Estimates for ideal, clean interfaces

estimated r2SCAN+rVV10 run on Ca (001)–FeB-structured TiSi (110) interface (remark: this method has passed no lab check, and failed one on pairs that react) finished: W_sep = 1.82 J m⁻²
estimated r2SCAN+rVV10 run on Sc3InN (110) on an YTaO4 (11-1) substrate (remark: this method failed a lab check: work of separation) finished: W_sep = 1.71 J m⁻²